Zr₄Al₃ZnNi₄(112̄1) surface (space group P6̄2m) | ML-r²SCAN | electron work function: 4.13 eV
Ni3In (space group R-3m), (01-15) surface | ML-r²SCAN+rVV10 | electron work function: 4.57 eV